Estimated by a model fitted to DFT

| compound | functional | remark | work of separation [J/m^2] |
|---|---|---|---|
| lead(111) on a dimolybdenum nitride (100) substrate | ML-r2SCAN+rVV10 | this method has passed no lab check, and failed one on pairs that react | 1.7 |
| NbRuSb(100) (F-43m)/iron diarsenide (101) (Pnnm) stack | ML-r2SCAN+rVV10 | - | 2.7 |
| Pd4Se(100) (P-421c)/YPt2(110) (Fd-3m) stack | ML-r2SCAN+rVV10 | - | 3.5 |
| SrTl(100) (Pm-3m)/tungsten monoboride (112) (I41/amd) stack | ML-r2SCAN+rVV10 | - | 2.2 |
| lead iodide (0001) (P63mc)/potassium selenide (111) (Fm-3m) stack | ML-r2SCAN+rVV10 | - | 0.2 |
| Pnma Cr3C2(100) on Fm-3m Cu(100) | ML-r2SCAN+rVV10 | - | 3.7 |
| Ti3O(0001) (P-31c)/BaNbO3(111) (Pm-3m) stack | ML-r2SCAN+rVV10 | - | 2.9 |
| rhenium(0001) (P63/mmc)/ScPd3(111) (Pm-3m) stack | ML-r2SCAN+rVV10 | - | 4.5 |
| P6422 TaSi2(0001) on P4/mcc NbTe4(111) | ML-r2SCAN+rVV10 | - | 1.7 |
| strontium nitride iodide (10-14) (R-3m)/LuNiSb(110) (F-43m) stack | ML-r2SCAN+rVV10 | - | 0.9 |
| Cu3Au(111) (Pm-3m)/magnesium diboride (10-10) (P6/mmm) stack | ML-r2SCAN+rVV10 | - | 2.9 |
| YbHg(110) (Pm-3m)/pentaniobium trisilicide (110) (I4/mcm) stack | ML-r2SCAN+rVV10 | - | 2.7 |